These calculated values have been blurred a little, so none is exact.

What does approximate HSE06 give for the interfacial segregation energy relative to bulk Si$_{0.5}$Ge$_{0.5}$ of P substituting for Ge or Si at the Si$_{0.5}$Ge$_{0.5}$/Si(110) heterointerface (1.19×10¹⁴ per cm²) (remark: the alloy is an ordered stand-in)? 0.00 eV.
The entry for the GaSe/PtSe$_{2}$ vdW heterojunction records the approximate r2SCAN+rVV10 with HSE06 band edges conduction band offset ΔE$_{c}$ (positive if lower in the bottom layer) as 1.24 eV.
Using approximate HSE06, we find that the metastable (-2/-1) defect level above the top of the valence band for La on Hf's site next to La on Hf's site in monoclinic HfO2 (P21/c) is 1.31 eV.
Question: For C_Si in the film at the a-Ni$_{0.50}$Si$_{0.50}$/Si interface (sample 3, site 2, neighbors: 3 Ni, 2 Si), what is the segregation energy with respect to a bulk site in approximate r2SCAN (VASP, relaxed, force limit: 0.015)? Answer: 0.31 eV.
Going by approximate r²SCAN, the (-1/0) defect level above the top of the valence band for Zn on Si's site next to interstitial C in diamond cubic Si (Fd-3m) (remark: Zn_Si–C_i(0) can rearrange into a lower defect; Zn_Si–C_i(0) has rearranged away from the named sites; the host may rearrange around Zn_Si–C_i(0); Zn_Si–C_i can rearrange into a lower defect) should be 1.28 eV.
In the case of the Mo(110)/single-layer MoSe$_{2}$ junction, the unrelaxed separation energy per unit area from approximate r2SCAN+rVV10 is about 1.54 J/m2.
Approximate r²SCAN | H as an interstitial at the interface of Si0.5Ge0.5 on Si(001) (1.69×10¹⁴ per cm²) (remark: the alloy is an ordered stand-in) | interfacial segregation energy relative to bulk Si$_{0.5}$Ge$_{0.5}$ | about -0.1 eV
Modelling F on O's site next to K on Sn's site in α-SnO (P4/nmm) with approximate HSE06, one finds that the binding energy E$_{b}$ (positive means attraction) for Fermi level at the conduction band minimum is about 0.3 eV.
Approximate r²SCAN predicts the interfacial segregation energy relative to bulk Si$_{0.75}$Ge$_{0.25}$ for Se substituting for Ge or Si at the Si$_{0.75}$Ge$_{0.25}$/Si(001) heterointerface (1.69×10¹⁴ per cm²) (remark: the alloy is an ordered stand-in) to be 0.00 eV.
System: Zn incorporated on Ga or In sites at the In$_{0.25}$Ga$_{0.75}$N/GaN(0001) heterojunction interface (2.85×10¹⁴ per cm²); functional: approximate r²SCAN; E$_{rel}$ (Ga site, In$_{0.25}$Ga$_{0.75}$N interior, main interface site = 0): 0.0 eV.
For diffusion of interstitial nitrogen in elemental silicon (charge state -1), the 3D migration barrier expected from approximate r²SCAN is 0.47 eV.
Density functional theory with approximate HSE06 puts the (0/+1) defect level below the bottom of the conduction band for C on Si's site next to Hf on Si's site in beta-Si3N4 (P63/m) at 5.01 eV.
